Estimates, from a fitted model

ML-estimated bandgap [eV]
Rb2HfSO6 5.81
TiBr0.98Cl0.02N (space group R-3m) 1.39
CaZrO0.2S2.8 2.23
Sb2S1.6Se1.4 1.40
VZn2NdO6 (space group P-1) 2.82
Cs0.03Rb0.97Br 7.02
KCePtO4 1.57
Mg0.4Mn0.6GeN2 2.72
Fe2BiP3O12 2.41
Rb0.8K0.2ScSe2O6 5.06
Mn10.96Co0.04Si19 0.66
Cs3NaSn3Se8 2.13
AsSeBr 2.02
K4O5F (space group I4/m) 2.78
ErH8PtN2Cl7 2.62
Mg3.2Cd0.8GeS6Co0.005 3.28
La4Cu3Mo5O24 2.19
Pd0.98Sn0.02Se2 0.65
Zn0.72Mg0.28Al2O4 6.63
Sm0.98Eu0.02H3O3 5.50
Tl2P2AsO7 3.96
Cs4TiSe4 2.50
Li2ZnO2 4.63
Cs0.75K0.25SbSe2 1.63